RaGeAuS₃ in #63 | ML-HSE06 | estimated E_g: 0.2 eV
InAlAs₂(001) with a Nb₃Pb overlayer | ML-r²SCAN | interface energy per unit area: 0.4 J/m^2
crystalline Ru₃Ir electrode on HfO₂, interfacial oxygen 4.5 nm⁻² | ML-r²SCAN (remark: a learned potential made the glass; this method failed a lab check) | eWF: 5.3 eV
Sn₂KF₅ in #15 | ML-r²SCAN | electron effective mass m*: 1.0 mₑ
Fe2AsAg2 in Cmmm, (101) surface | ML-r²SCAN | E_vac − E_F: 4.4 eV
Ge₉Se₄₁Si₃₂Te₁₈ glass | ML-r2SCAN+D3 (remark: a learned potential made the glass) | estimated E_g excluding tail states: 1.8 eV
YCl2 in R3m | ML-r²SCAN | m_h*: 0.9 mₑ
Al₂CuPd₉ in #123 | ML-r²SCAN | plasma frequency: 4.6 eV
MgAl2Zn2Se4O2 in P4mm | ML-r²SCAN | high-frequency dielectric constant: 4.8
interface between La(001) and ilmenite-type MgTiO₃(0001) | ML-r2SCAN+rVV10 (remark: this method failed a lab check) | work of separation: 2.1 J/m^2
InAl₂MnCa₃Sr₁₅ in #62 | ML-r²SCAN | modulus of rigidity (G): 10 GPa
Au₇Bi₃Ga₄Ba₃ in #176 | ML-r2SCAN+rVV10 | bulk modulus K: 62 GPa
Nb₄NiMgO₁₂ (100) surface in #5, from the bulk band edges | ML-r2SCAN+U | valence band maximum below the vacuum level: 7.6 eV
Sr3In2As4 in C2/c, neutral In vacancy, In-rich | ML-r2SCAN+rVV10 | ΔE_f: 2.8 eV
SrBiCuS3 in P21/m, Cu on S's site | ML-r2SCAN+rVV10 with HSE06 band edges (remark: further charges may be stable) | (+1/0) CTL above the VBM: 0.9 eV
BaB₂H₈ in #7 | ML-r²SCAN | m_h*: 2.4 mₑ
B₃₆Fe₃₃Hf₂₂O₉ glass (mass density 2.041 g cm⁻³) | ML-r2SCAN+rVV10 (remark: a learned potential made the glass) | Young modulus: 179 GPa
GaAs0.9375P0.0625/In0.0625Ga0.9375As0.0625P0.9375 on AlAs0.125P0.875(001) | ML-HSE06 with spin–orbit coupling (remark: this method failed a lab check) | barrier height for electrons going from GaAs₀.₉₃₇₅P₀.₀₆₂₅ to In₀.₀₆₂₅Ga₀.₉₃₇₅As₀.₀₆₂₅P₀.₉₃₇₅: 0.0 eV
MgGaB₁₂Mo₂W₂ in #8 | ML-r²SCAN | plasma frequency: 3.4 eV
AlSc₂La₃O₉ in #2 | ML-r2SCAN and HSE06 | ε_s: 30
Ga₄Ag₄Sr₃ in #71 | ML-r²SCAN | modulus of rigidity (G): 19 GPa
Al₂CoGeO₆ in #146 | ML-r2SCAN+U | m_h*: 10 mₑ
Ge(001) with a Nb₃Ir overlayer | ML-r²SCAN | interface energy per unit area: 0.9 J/m^2
monolayer PdSe2 on Au(100) | ML-r2SCAN+rVV10 with HSE06 band edges (remark: this method failed a lab check) | electron Schottky barrier: 0.8 eV